Estimates from a network trained on simulations for known or invented materials (not simulated directly)

Compound; Space group; Functional; Predicted E_g [eV]
CaMnTe2; R-3m, #166; ML-r²SCAN; 1.4
LaPtTi4; R3m, #160; ML-r²SCAN; 0.0
C17H17BrO3; P-1, #2; ML-r²SCAN+rVV10; 3.2
LaCe2Ti3N6; R-3m, #166; ML-r²SCAN; 0.0